Surrogate-model predictions

With ML-estimated r²SCAN+rVV10, we obtain for a Cu3Sn(001)/Nb4AlC3(0001) stack a W_sep of 3.47 J m⁻².

Calculations on P-3m1 CaMg2Bi2(0001) on P63/mmc LaSeF(0001) with ML-estimated r²SCAN+rVV10 yield a W_sep of 0.78 J m⁻².